# Neural-network predictions for materials that may not exist

Formula & Symmetry & Theory & Remark & Result \\
\hline
Si3P9Ir2Pt3Rh & Pnnm & ML-r2SCAN+rVV10 & - & volume 15.7 Å3/atom \\
F-43m ErNiSb(110) on P63mc AlN(10-10), fit 2 & - & ML-r2SCAN+rVV10 with HSE06 band edges & 4f levels left out & conduction band offset (ErNiSb relative to AlN) -2.32 eV \\